According to ML-DFT-r2SCAN, crystalline Nb3ZrN4 on amorphous ZrO2 with 2 O/nm² between them (remark: a learned potential made the glass) has a unrelaxed work of separation of 4.1 J/m².
According to ML-r2SCAN+rVV10, a stack of two NiCl2O8 monolayers (remark: this method failed a lab check) has a work of separation of 0.19 J/m².
At the ML-r2SCAN with HSE06 band edges level, Ni3B on F-terminated diamond(001) (remark: this method failed a lab check) shows an electron barrier of 1.5 eV.
At the ML-r2SCAN+rVV10 level, a neutral Ga vacancy in Ca6GaTe2Pa3 (space group C2/m, no. 12) (Ga-rich conditions) shows a defect formation energy of 2.4 eV.
At the ML-r2SCAN with hybrid band edges level, GaN with an a-MgHfO3 overlayer (remark: a learned potential made the glass; this method failed a lab check) shows an electron barrier of 1.7 eV.
According to ML-r2SCAN+rVV10 with HSE06 band edges, Ru(0001) bonded to anatase-structured TiO2(101) has an electron barrier of 0.3 eV.
At the ML-r2SCAN+rVV10 level, C8H12CuN2O8Se2 (space group P21/c, no. 14) shows a mean electron mass of 20 electron masses.
According to ML-DFT-r2SCAN, KPdPaSe3 (space group Cmcm, no. 63) (remark: without LO-TO splitting) has a top optical phonon of 222 cm⁻¹.
According to ML-r2SCAN+rVV10, Bi and Sr on each other's sites in SrBi3 (space group Pm-3m, no. 221) (charge: 0) has an energy to exchange two nearby atoms of 1.9 eV.
At the ML-DFT-r2SCAN level, amorphous silicon zirconium hafnium oxynitride (Si0.57Zr0.33Hf0.1O1.479N0.347) (remark: a learned potential made the glass) shows a static dielectric constant of 11.
At the ML-r2SCAN+rVV10 level, a-Si0.47Nb0.36Bi0.17Ox (remark: a learned potential made the glass) shows a formation energy of -2.7 eV/atom.
According to ML-DFT-r2SCAN, TaNi4Ge (space group I4/mcm, no. 140) has a predicted band gap of 0.0 eV.
At the ML-HSE06+SOC level, InSb/InxGa1−xAs (x = 0.75) on InAs0.25P0.75(001) (remark: this method failed a lab check) shows a hole barrier from the first layer into the second of 1.1 eV.
According to ML-r2SCAN+rVV10 with HSE06 band edges, Cr(110) bonded to LiCl(110) has an electron barrier of 2.8 eV.
According to ML-HSEsol, Ga2AlSb3 (space group I-4m2, no. 119) (remark: without LO-TO splitting) has a top optical phonon of 338 cm⁻¹.
According to ML-DFT-r2SCAN, SrAsO3F (space group P21/c, no. 14) (evaluated at temperature T = 300 K) has an isotopically pure lattice thermal conductivity of 1.6 W/(m K).
At the ML-r2SCAN+U level, the (10-1) surface of K3VO6 (space group P21/c) (from the bulk band edges) shows an ionization potential of 5.0 eV.
According to ML-DFT-HSE06, Mg16Hf7TcO32 (space group C2/m) has a predicted band gap of 3.7 eV.
According to ML-DFT-r2SCAN, B4FeOS6 (space group Cm, no. 8) has a hole mass of 10 m_e.
At the ML-r2SCAN+rVV10 level, ThNi2(10-11) deposited on MoSe2(0001) (remark: this method failed a lab check) shows a work of separation of 1.1 J/m².
According to ML-DFT-r2SCAN, AlOs on amorphous HfO2 (remark: a learned potential made the glass; this method failed a lab check) has an effective work function of 3.7 eV.
According to ML-DFT-r2SCAN, La3MnSi2 (space group Pnma, no. 62) has an energy of formation of -0.6 eV per atom.
According to ML-DFT-r2SCAN, Hf4Cr4BRh4N5 (space group I-4) has an energy of formation of -1.0 eV per atom.
At the ML model of a learned potential level, a-Si0.49Y0.41Mg0.1Ox shows a density of 3.7 g/cm³.